{"compound": "amorphous Al42B28Si22Zr8 oxide", "method": "ML-r²SCAN+rVV10", "remark": "a learned potential made the glass", "mean bond length [Å]": 1.708}
{"compound": "a-Fe52Si12B36 (at.%)", "method": "ML-r2SCAN", "remark": "a learned potential made the glass", "mean bond length [Å]": 2.349}